Task: estimate the ML-HSE06 hybrid DFT result for Li on Cd's site in Cu2CdSnSe3S [Cm] (remark: further charges may be stable).
Answer: (0/1-) acceptor level above the valence band 0.04 eV

Q: What does ML-r²SCAN with HSE06 band edges give for the Va<sub>Se</sub> defect in monoclinic ordered AgInSe<sub>1.5</sub>S<sub>0.5</sub> [C2] (remark: further charges may be stable)?
A: The (0/1-) acceptor level above the valence band is 1.19 eV.

Q: What does ML-HSE06 hybrid DFT give for F on Se's site in MoSeS [R3m] (remark: further charges may be stable)?
A: The (0/1-) acceptor level above the valence band is 1.28 eV.

Task: estimate the ML-HSE06 hybrid DFT result for Li on Ca's site in Ca2NF [Fd-3m] (remark: further charges may be stable).
Answer: (0/1-) acceptor level above the valence band 0.69 eV

Q: What does ML-HSE06 hybrid DFT give for the Hf<sub>As</sub> defect in tetragonal Ra<sub>4</sub>SbAsO [I4mm] (remark: further charges may be stable)?
A: The (0/1-) acceptor level above the valence band is 1.06 eV.

Q: What does ML-HSE06 hybrid DFT give for Sn on Ga's site in CdGa4As4S [R3m] (remark: further charges may be stable)?
A: The (0/1-) acceptor level above the valence band is 1.55 eV.

Task: estimate the ML-DD-RSH-CAM result for the F<sub>O</sub> defect in orthorhombic InPO<sub>4</sub> [Cmcm] (remark: further charges may be stable).
Answer: (0/1-) acceptor level above the valence band 5.96 eV

Task: estimate the ML-HSE06 hybrid DFT result for the Va<sub>S</sub> defect in tetragonal CuGaS<sub>2</sub> [I-42d] (remark: further charges may be stable).
Answer: (0/1-) acceptor level above the valence band 1.72 eV

Q: What does ML-HSE06 hybrid DFT give for C on O's site in KScO2 [R-3m] (remark: further charges may be stable)?
A: The (0/1-) acceptor level above the valence band is 3.31 eV.

Task: estimate the ML-r²SCAN with HSE06 band edges result for Pd on Mg's site in MgZn7O8 [P3m1] (remark: further charges may be stable).
Answer: (0/1-) acceptor level above the valence band 2.84 eV

Task: estimate the ML-HSE06 hybrid DFT result for the S<sub>Zn</sub> defect in monoclinic Zn<sub>3</sub>S<sub>2</sub>Se [Cc] (remark: further charges may be stable).
Answer: (0/1-) acceptor level above the valence band 1.79 eV

Task: estimate the ML-r²SCAN+rVV10 with HSE06 band edges result for the In<sub>Cd</sub> defect in monoclinic Hg<sub>2</sub>CdSe<sub>3</sub> [Cc] (remark: further charges may be stable).
Answer: (0/1-) acceptor level above the valence band 0.81 eV

Q: What does ML-r²SCAN with HSE06 band edges give for F on O's site in BaO2 [I4/mmm] (remark: further charges may be stable)?
A: The (0/1-) acceptor level above the valence band is 1.38 eV.

Task: estimate the ML-r²SCAN+rVV10 with HSE06 band edges result for S vacancy in CdZn4Te4S [Imm2] (remark: further charges may be stable).
Answer: (0/1-) acceptor level above the valence band 1.64 eV

Task: estimate the ML-HSE06 hybrid DFT result for the Al<sub>Ti</sub> defect in orthorhombic Ca<sub>2</sub>TiO<sub>4</sub> [Pnma] (remark: further charges may be stable).
Answer: (0/1-) acceptor level above the valence band 1.34 eV

Task: estimate the ML-r²SCAN+rVV10 with HSE06 band edges result for the Pb<sub>Bi</sub> defect in tetragonal ScHfPt<sub>2</sub>SnBi [P-4m2] (remark: further charges may be stable).
Answer: (0/1-) acceptor level above the valence band 0.00 eV

Task: estimate the ML-HSE06 hybrid DFT result for interstitial Ge in ZnGeN2 [Pna21] (remark: further charges may be stable).
Answer: (0/1-) acceptor level above the valence band 3.06 eV

Task: estimate the ML-r2SCAN meta-GGA result for the F<sub>S</sub> defect in hexagonal WS<sub>2</sub> [P6<sub>3</sub>/mmc] (remark: further charges may be stable).
Answer: (0/1-) acceptor level above the valence band 1.40 eV

Q: What does ML-HSE06 hybrid DFT give for the Cr<sub>Si</sub> defect in trigonal SiO<sub>2</sub> [P3<sub>2</sub>21] (remark: further charges may be stable)?
A: The (0/1-) acceptor level above the valence band is 4.80 eV.

Q: What does ML-DD-RSH-CAM give for the Nb<sub>U</sub> defect in rhombohedral Tm<sub>6</sub>UO<sub>12</sub> [R-3] (remark: further charges may be stable; 4f levels left out)?
A: The (0/1-) acceptor level above the valence band is 1.96 eV.

Q: What does ML-r²SCAN+rVV10 with HSE06 band edges give for Te vacancy in CdGa2Te4 [I-4] (remark: further charges may be stable)?
A: The (0/1-) acceptor level above the valence band is 1.24 eV.

Task: estimate the ML-HSE06 hybrid DFT result for the Va<sub>H</sub> defect in monoclinic C<sub>9</sub>H<sub>7</sub>NO<sub>4</sub>Be [C2/c] (remark: further charges may be stable).
Answer: (0/1-) acceptor level above the valence band 2.99 eV

Task: estimate the ML-DD-RSH-CAM result for the Al<sub>Si</sub> defect in orthorhombic ZnBeSi<sub>2</sub>O<sub>6</sub> [Ibam] (remark: further charges may be stable).
Answer: (0/1-) acceptor level above the valence band 3.33 eV

Task: estimate the ML-r²SCAN+rVV10 with HSE06 band edges result for the Va<sub>Cu</sub> defect in monoclinic Cu<sub>2</sub>MnSnSe<sub>3</sub>S [Cm] (remark: further charges may be stable).
Answer: (0/1-) acceptor level above the valence band 0.06 eV